Estimates from a network trained on simulations.

With ML-DFT (r2SCAN), we obtain for YGaAs2 (P4/nmm, #129) a ρλ of 23 ×10⁻¹⁶ Ω m².

Calculations on MgPtCuAu (Pmmm, #47) with ML-DFT (r2SCAN) yield a ρλ of 17 ×10⁻¹⁶ Ω m².

With ML-DFT (r2SCAN), we obtain for AgHf3Te6 (R-3) a ρλ of 40 ×10⁻¹⁶ Ω m².

Calculations on Sc2PdCuBa4 (Amm2, #38) with ML-DFT (r2SCAN) yield a ρλ of 42 ×10⁻¹⁶ Ω m².

Calculations on Ho6GaGe (I4/mmm) with ML-DFT (r2SCAN) yield a ρλ of 30 ×10⁻¹⁶ Ω m².

With ML-DFT (r2SCAN), we obtain for Sc4RuSb (C2/c, #15) a ρλ of 33 ×10⁻¹⁶ Ω m².

Calculations on Mg2Co3In (R-3m, #166) with ML-DFT (r2SCAN) yield a ρλ of 15 ×10⁻¹⁶ Ω m².

With ML-DFT (r2SCAN), we obtain for ScPd2Al (P63/mmc, #194) a ρλ of 10 ×10⁻¹⁶ Ω m².